formula	theory	remark	Young's modulus [GPa]
amorphous BiSbTe (atomic ratio Bi:Sb:Te = 10:41:49)	ML-r2SCAN+rVV10	a learned potential made the glass	22.3
amorphous Ni50Co35B15	ML-r²SCAN	a learned potential made the glass; the modulus is about 15% above a fully relaxed glass's	142
amorphous Ge36S22W21Zn21 oxide	ML-r2SCAN+rVV10	a learned potential made the glass	43.7
amorphous Y–Hf–O (22.6 at.% Y, 14.5 at.% Hf and 62.9 at.% O)	ML-r2SCAN+rVV10	a learned potential made the glass	125
amorphous GaGeTe (atomic ratio Ga:Ge:Te = 9:45:46)	ML-r2SCAN+rVV10	a learned potential made the glass	34.2
amorphous Nb–Ba–B–O (19.1 at.% Nb, 12.2 at.% Ba, 3.5 at.% B and 65.2 at.% O)	ML-r2SCAN+rVV10	a learned potential made the glass	50.3
amorphous MoNiSiO (atomic ratio Mo:Ni:Si:O = 13:4:80:3, 2.516 g/cm3)	ML-r2SCAN+rVV10	a learned potential made the glass	136
amorphous Ni46Ba31B23 oxynitride with 50% N	ML-r2SCAN+rVV10	a learned potential made the glass	48.8
amorphous Sb21Te63S16	ML-r2SCAN+rVV10	a learned potential made the glass	20.2
amorphous Mo55Bi32Te13 oxide	ML-r2SCAN+rVV10	a learned potential made the glass	43.5
amorphous B–Zr–O–N (35.9 at.% B, 4 at.% Zr, 56.5 at.% O and 3.6 at.% N)	ML-r2SCAN+rVV10	a learned potential made the glass	45.3
amorphous Al–Ba–Si–O (30.6 at.% Al, 5.6 at.% Ba, 4 at.% Si and 59.7 at.% O)	ML-r2SCAN+rVV10	a learned potential made the glass	103
amorphous Sn66Pb34 oxide	ML-r2SCAN+rVV10	a learned potential made the glass	69
amorphous Si33B29Zr24Al14 oxide	ML-r2SCAN+rVV10	a learned potential made the glass	70
amorphous SiCN:H (44 at.% Si, 35 at.% C, 6 at.% N and 15 at.% H, 2.066 g/cm3)	ML-r2SCAN+rVV10	a learned potential made the glass	127
amorphous SbSeS (atomic ratio Sb:Se:S = 22:72:6)	ML-r2SCAN+rVV10	a learned potential made the glass	16.6